Values estimated by a neural network for materials that may not exist.

ML-r2SCAN+rVV10 predicts that In₄HfSe₈ (11-23) (space group R3m) has a surface energy of 0.4 J/m2. ML-DFT-r2SCAN gives non-crystalline Zn₀.₈₅Al₀.₁₅O₁.₀₇ (remark: a learned potential made the glass) a static dielectric constant of 11. ML-r2SCAN+U gives PuWO₆ (0001) (space group R-3) an ionization potential of 7.9 eV. ML-HSE06 with spin–orbit coupling gives the InₓAl₁₋ₓN (x = 0.0625)–InₓAl₁₋ₓN (x = 0.25) heterointerface, pseudomorphic on GaN(0001) (remark: this method failed a lab check) an electron barrier from the first layer into the second of -1.0 eV. ML-DFT-HSE06 predicts that Mn2ZnGa6Sb6Te3 (space group R3) has an estimated band gap of 1.3 eV. ML-r2SCAN with HSE06's shift predicts that non-crystalline La₀.₅₉Zr₀.₂₂Al₀.₁₉O₁.₆₁ (remark: a learned potential made the glass; this method failed a lab check) has an estimated Tauc gap of 5.3 eV. ML-DFT-r2SCAN gives SrCu₂Ga₂ (space group P4/nmm) a bulk modulus of 70 GPa. ML-DFT-r2SCAN predicts that BiCrOSe₂ (space group C2/m) has a formation energy of -1.0 eV/atom. ML-DFT-r2SCAN gives LiAlNi₆ (space group P4/mmm) a formation energy of -0.2 eV/atom. ML-r2SCAN+rVV10 gives a Cu(100) contact to ML phosphorene a unrelaxed work of separation of 1.6 J/m². ML-r2SCAN+rVV10 predicts that the BaSiO₃(001) [P2₁2₁2₁]/MoO₃(100) [Pnma] interface (remark: this method failed a lab check) has a work of separation of 0.3 J/m². ML-r2SCAN with hybrid band edges gives the interface between amorphous CaBeO₂ and GaN (remark: a learned potential made the glass; this method failed a lab check) an electron barrier of 1.7 eV. ML-r2SCAN+rVV10 gives a RuO₂(110) contact to ML WSi₂N₄ a unrelaxed work of separation of 0.4 J/m². ML-HSE06 on a learned potential's paths predicts that V_Al migration in aluminium carbide (space group R-3m) (ion charge: 3, path: the easiest) has a migration barrier of 0.9 eV. ML-r2SCAN+rVV10 gives non-crystalline C-N-Si (27 at.% N and 7 at.% Si, balance C, 2.820 g/cm3) (remark: a learned potential made the glass) a Young's modulus of 371 GPa. ML-DFT-r2SCAN gives BaLa2ZnS5 (space group I4/mcm) (temperature: 300) a mean lattice thermal conductivity with one isotope of each element at 300 K by the Boltzmann equation in r2SCAN of 1.3 W/(m K).